Surrogate-model predictions

{"compound": "monoclinic zirconium(IV) oxide", "system": "nearest-neighbor S_O–Ca_Zr pair", "method": "estimated HSE06", "complex binding energy (energy cost of separating the pair) for (Ca_Zr-S_O)[2+] formed from Ca_Zr[2-] + S_O[4+] [eV]": 2.45}
{"compound": "bromellite (beryllium monoxide)", "system": "nearest-neighbor Te_O–Te_O pair", "method": "ML-estimated HSE06", "complex binding energy (energy cost of separating the pair) for (Te_O-Te_O)[3+] formed from Te_O[+] + Te_O[2+] [eV]": 0.69}
{"compound": "4H-carborundum", "space_group": "P6_3mc", "system": "nearest-neighbor N_i–Cl_C pair", "method": "ML-predicted HSE06", "complex binding energy (energy cost of separating the pair) for (Cl_C-N_i)[2-] formed from Cl_C[-] + N_i[-] [eV]": 1.05}
{"compound": "m-hafnium(IV) oxide", "system": "nearest-neighbor In_Hf–As_O pair", "method": "ML-estimated HSE06", "complex binding energy (energy cost of separating the pair) for (As_O-In_Hf)[2-] formed from As_O[-] + In_Hf[-] [eV]": 0.17}
{"compound": "bixbyite In2O3", "space_group": "Ia-3", "system": "As on In's site next to Ge on In's site", "method": "ML-HSE06", "complex binding energy (energy cost of separating the pair) for (As_In-Ge_In)[+] formed from As_In[0] + Ge_In[+] [eV]": 0.17}
{"compound": "alpha-calcium difluoride", "system": "nearest-neighbor Ti_Ca–C_Ca pair", "method": "ML-HSE06", "complex binding energy (energy cost of separating the pair) for (C_Ca-Ti_Ca)[4+] formed from C_Ca[2+] + Ti_Ca[2+] [eV]": -0.32}
{"compound": "sapphire (aluminum(III) oxide)", "system": "nearest-neighbor O_i–Ag_Al pair", "method": "estimated HSE06", "complex binding energy (energy cost of separating the pair) for (Ag_Al-O_i)[0] formed from Ag_Al[0] + O_i[0] [eV]": 1.36}
{"compound": "InP (indium monophosphide)", "system": "nearest-neighbor Li_i–Zr_In pair", "method": "surrogate HSE06", "complex binding energy (energy cost of separating the pair) for (Zr_In-Li_i)[2+] formed from Zr_In[+] + Li_i[+] [eV]": -0.32}